{"formula": "Ni2PdTe6", "sg": "P-31m", "xc": "ML-r²SCAN+rVV10", "least unscreened plasma energy over polarisations [eV]": 4.4}
{"formula": "Li8Ca6Lu6SnTe7O42", "sg": "P-1, #2", "xc": "ML-r2SCAN", "net moment [μB/atom]": 0.00}
{"formula": "Sr3CaTh2O8", "sg": "I4/mmm, #139", "xc": "ML-r²SCAN+U shifted to the HSE06 gap", "direct absorption at 589 nm [per μm]": 0}
{"formula": "Ba4Ca8Co12Se27O9", "sg": "Cmmm, #65", "xc": "ML-r²SCAN+U", "magnetisation [T]": 0.00}